Estimates for ideal, clean interfaces

RuTe2(110)/SrO(100) interface
functional: estimated r2SCAN+rVV10
work of separation: 0.48 J/m²

In(101) on FeB-type ZrSi(210)
functional: estimated r2SCAN+rVV10
remark: this method has passed no lab check, and failed one on pairs that react
work of separation: 1.67 J/m²

TaAs(001)/SrMoO4(001) interface
functional: estimated r2SCAN+rVV10
remark: this method failed a lab check: work of separation
work of separation: 1.93 J/m²

FePt(100)/Ir(111) interface
functional: estimated r2SCAN+rVV10
work of separation: 4.73 J/m²